Machine-learning estimates (not simulated directly)

We ran ML-r²SCAN on Ca2CuNb2O8 (C2/c, No. 15) and found that its bulk modulus is 113 GPa.